Rough figures, taken from calculations and perturbed at random

When Cd vacancy in zinc-blende CdTe is calculated with approximate HSE06, the 0/-2 level, VBM-referenced is 0.56 eV.
We ran approximate HSE06 on a single W atom replacing Hf next to Mg occupying one Hf site in Hf0.5Zr0.5O2 in hafnia's polar orthorhombic form, with Hf and Zr in alternate (001) planes (remark: some electrons of Mg_Hf–W_Hf(-5) may be the host's own; Mg_Hf–W_Hf(-5) may not be converged) and found that its location of ε(-3/-5) above the valence band edge is 5.21 eV.
When the C_B substitutional defect paired with Si on the B sublattice at nearest-neighbour distance in bulk hexagonal BN is calculated with approximate HSE06, the E_C − ε(+2/+1) is 2.87 eV.
When the nearest-neighbour configuration of a single In vacancy and one Sn atom in place of a host Ga atom in crystalline InGaZnO4, with Ga and Zn ordered in rows is calculated with approximate HSE06 (remark: the host may rearrange around Sn_Ga–v_In(+1); Sn_Ga–v_In(-1) can rearrange into a lower defect; Sn_Ga–v_In can rearrange into a lower defect), the thermodynamic +1/-1 level above the valence band is 1.18 eV.
We ran approximate HSE06 on one B atom in place of a host Mg atom adjacent to Sc occupying one Mg site in rock-salt MgO and found that its binding energy (positive if they attract) (B_Mg(+1) + Sc_Mg(+1) → B_Mg–Sc_Mg(+2)) is 0.08 eV.
When an Al_C substitution next to phosphorus at a carbon site in diamond is calculated with approximate HSE06, the pair binding energy (Al_C(-1) + P_C(0) + e⁻ → Al_C–P_C(-2)) is -0.93 eV.
When Zn at a Ga site beside Be on the Ga site in β-Ga2O3 is calculated with approximate HSE06, the transition level for 0/-1 relative to the VBM is 1.6 eV.
When interstitial Zr in charge state +2 in GaAs (zinc-blende, unpaired electrons: 2) is calculated with approximate r2SCAN (remark: The search reached its limit of time before it had tried every likely hop, so a lower path is likelier than usual; If the spin changes on the way, to 0 unpaired electrons, the barrier in r2SCAN could be as low as 1.20 eV; If the spin changes on the way, to 0 unpaired electrons, the barrier in HSE06 could be as low as 1.32 eV), the diffusion barrier (in all three dimensions) is 1.81 eV.
We ran approximate HSE06 on the Te vacancy in the first coordination shell of a single Cl atom replacing Te in zinc-blende ZnTe (remark: Cl_Te–v_Te(0) can rearrange into a lower defect; the host may rearrange around Cl_Te–v_Te(0); v_Te can rearrange into a lower defect) and found that its charge-neutral pair binding energy is 1.28 eV.
When the nearest-neighbour pair of a single S atom replacing Si and the Si monovacancy in silicon is calculated with approximate HSE06, the binding energy (attraction positive) for S_Si(0) + v_Si(-1) → S_Si–v_Si(-1) is 2.4 eV.
When the N_O-Zn_Al complex in α-Al2O3 is calculated with approximate HSE06, the (+2/0) level measured from the valence band maximum is 1.36 eV.
When hafnium in place of one indium atom next to a nitrogen atom occupying an oxygen site in bixbyite In2O3 is calculated with approximate HSE06, the binding energy for Hf_In(+1) + N_O(0) → Hf_In–N_O(+1) is -0.03 eV.
When the Co interstitial in the 0 charge state in bulk 2H-WS2 (unpaired electrons: 1) is calculated with approximate HSE06, the activation energy for migration (within the (0 0 1) plane) is 0.96 eV.
We ran approximate HSE06 on Li(i)^+1 in GeO2 (α-quartz) and found that its migration enthalpy (along [0 0 1]) is 0.12 eV.
We ran approximate HSE06 on N replacing an O atom beside Cl replacing an O atom in wurtzite ZnO (P63mc) and found that its binding energy of the complex formed via Cl_O(+1) + N_O(0) → Cl_O–N_O(+1) is 0.25 eV.
We ran approximate HSE06 on F at a site normally held by O paired with the Al_Hf substitutional defect at nearest-neighbour distance in monoclinic HfO2 and found that its binding energy (positive if they attract) (Fermi level at the conduction band's bottom) is 0.28 eV.
We ran approximate r2SCAN on mobile interstitial Ta with charge +2 in ZnS (F-43m) (zinc-blende, unpaired electrons: 3) (remark: If the spin changes on the way, to 1 unpaired electrons, the barrier in r2SCAN could be as low as 1.21 eV; If the spin changes on the way, to 1 unpaired electrons, the barrier in HSE06 could be as low as 1.48 eV) and found that its rate-limiting migration barrier (in all three dimensions) is 1.33 eV.
When Ca at a site normally held by Zr as a nearest neighbour of the Al-on-Zr substitution in baddeleyite (ZrO2) is calculated with approximate HSE06, the binding energy associated with Al_Zr(-1) + Ca_Zr(-2) → Al_Zr–Ca_Zr(-3) is 0.43 eV.
We ran approximate HSE06 on Al_i^+1 in ZnSe (F-43m) (zinc-blende) and found that its kinetic barrier to long-range diffusion (in all three dimensions) is 1.02 eV.
When Be on In's site next to Be on In's site in zinc-blende InP is calculated with approximate HSE06, the binding energy evaluated at the conduction band's bottom is -0.66 eV.
We ran approximate HSE06 on the Be_Si-Cl_C pair in 4H-SiC (P63mc) and found that its energy lowering upon pairing, Be_Si(-2) + Cl_C(+2) → Be_Si–Cl_C(0) is 4.08 eV.
We ran approximate HSE06 on the As_N-Zn_Ga pair in wurtzite GaN (P63mc) (remark: As_N–Zn_Ga can rearrange into a lower defect) and found that its Fermi-level-dependent binding energy at the conduction band's bottom is -0.15 eV.
We ran approximate HSE06 on Sn on Si's site next to a vacancy of O in α-quartz SiO2 (P3221) (remark: Sn_Si–v_O(+2) may not be converged) and found that its position of the +2/0 level above the VBM is 1.43 eV.
We ran approximate HSE06 on the nearest-neighbour pair of the Mg-on-Al substitution and the V_Al defect in rhombohedral LaAlO3 (R-3c) (remark: the host may rearrange around Mg_Al–v_Al(0)) and found that its neutral complex dissociation energy is 1.4 eV.